Output of a DFT surrogate for materials that may not exist (not simulated directly)

formula; space group; method; estimated band gap [eV]
SnRb₂O₂; P2₁2₁2₁, orthorhombic; ML-hybrid DFT (HSE06); 3.05
La7Cr8ThO24; Pm; ML-hybrid DFT (HSE06); 3.17
Rb15Ga15O28(NH2)F3; P1; ML-hybrid DFT (HSE06); 4.06
AuZnAgI₄; I4̄, tetragonal; ML-hybrid DFT (HSE06); 2.66
CoLiF₄; Cmmm, orthorhombic; ML-hybrid DFT (HSE06); 4.19
HgBaZn(SeH)Se2Cl; P21/m; ML-HSE06+D3; 2.31
Ga₃KS₈Cl₁₂; R32, rhombohedral; ML-DD-r2SCANH with spin-orbit coupling; 5.39
C₈H₈HgN₄S₂; Fdd2, orthorhombic; an ML model of an optimally tuned hybrid with spin-orbit coupling; 4.83
Te₂I; Pnma, orthorhombic; ML-hybrid DFT (HSE06); 0.67
SnFeN₂; Pna2₁, orthorhombic; ML-hybrid DFT (HSE06); 0.98
CuTl₂P₄O₁₂; C2/c, monoclinic; ML-hybrid DFT (HSE06); 4.05
Hf₆VH₇C₂O₅; P6₃mc, hexagonal; ML-hybrid DFT (HSE06); 0.00
OsRb₃I₂; Im3̄m, cubic; ML-hybrid DFT (HSE06); 1.35
NiO₂H₂; I4̄2m, tetragonal; ML-GW (G₀W₀@r2SCAN); 4.33
La2Pd3Sb; Pmm2; ML-hybrid DFT (HSE06); 0.00
Mo₄Zn₂CuRb₃O₁₆; I4̄2d, tetragonal; ML-hybrid DFT (HSE06); 3.15
FrCsLiCaF5; Cmc21; ML-hybrid DFT (HSE06); 7.88
GeCr₂S₄; Fd3̄m, cubic; ML-hybrid DFT (HSE06); 0.00
LiPbBr3; R-3; ML-hybrid DFT (HSE06); 3.97
Rh₂Ga₆HfO₁₄; P1̄, triclinic; ML-hybrid DFT (HSE06); 3.39
Ca3OTe2; Pnma; ML-GW (G₀W₀@r2SCAN); 3.48
Ga₃ScO₆; C2/m, monoclinic; ML-hybrid DFT (HSE06); 4.76
ZnMg₄S₅; Cmc2₁, orthorhombic; ML-hybrid DFT (HSE06); 4.33
HfSr₃CSO₉; R3̄m, rhombohedral; ML-hybrid DFT (HSE06); 5.27